# Predictions of a model fitted to DFT for possibly hypothetical materials (not simulated directly)

We ran ML-HSE06 + spin-orbit coupling on GaAs0.25P0.75/AlAs0.5Sb0.5 on GaAs(001) (remark: this method failed a lab check) and found that its VBM of GaAs0.25P0.75 relative to AlAs0.5Sb0.5 is -0.4 eV. When the Ga0.5625In0.4375As/Al0.8125In0.1875As heterojunction grown on InP(110) is calculated with ML-HSE06 + spin-orbit coupling (remark: this method failed a lab check), the VBM of In0.4375Ga0.5625As relative to In0.1875Al0.8125As is 0.4 eV.